All results below come from a machine-learned surrogate that estimates what the named method would give; none is a calculation or measurement. Some random noise has been added.

For reference, the ML-r²SCAN+rVV10 relaxed film-substrate work of separation for rock salt-type TaN(001) coated with Ag(111), with 0.75 ML of oxygen at the boundary (remark: this method has passed no lab check, and failed one on pairs that react) is 0.9 J/m².
Going by ML-r2SCAN meta-GGA, the relaxed separation work for an overlayer of Cu(001) on N-terminated tungsten carbide-type TaN(0001) with chlorine at a coverage of 0.44 ML at the buried interface (remark: not checked against measurements) should be 0.0 J/m².
The ML-r²SCAN+rVV10 value of the work of adhesion (energy per area to part the interface into relaxed surfaces, leaving the impurity where the energy is lower) for the Pb(001)-on-LiNbO3(11-20) interface carrying a sheet density of 6.1e14 oxygen atoms per cm² (remark: this method failed a lab check: a work of adhesion's change between two substrates) is 1.1 J/m².
Note on RuAl(110) deposited over 10.5 atoms/nm² of nitrogen on Hf-terminated SrHfO3(101) (remark: not checked against measurements): work of separation after relaxation with ML-r2SCAN meta-GGA is about 0.71 J/m².
